Compound; Functional; Remark; Result
P213 FeSi(110) on P-3m1 Rb2PtC2(11-20); ML-r2SCAN+rVV10 with HSE06 band edges; -; valence band offset E_v(FeSi) − E_v(Rb2PtC2) 0.1 eV
1L-α-In2Se3 (octahedral In down) contacted by PdBi2; ML-r2SCAN+rVV10 with HSE06 band edges; this method failed a lab check; barrier height Φ_Bn -0.5 eV